Neural-network predictions for possibly hypothetical materials

formula, symmetry, system, functional, remark, result
intermetallic Mg3Au4Zn2, C2/m, (10-1) face, ML-r2SCAN+rVV10, -, work function 4.12 eV
HfSi on H-terminated diamond(001), -, -, ML-r2SCAN, -, interface energy 2.28 J/m²
TiW(111) [bcc (111)] on K2S(111), -, -, ML-r2SCAN+rVV10 with HSE06 band edges, this method failed a lab check, electron barrier 0.11 eV
ZrGa2 on AlGaN2(000-1), -, -, ML-r2SCAN with HSE06 band edges, this method failed a lab check, electron barrier 1.74 eV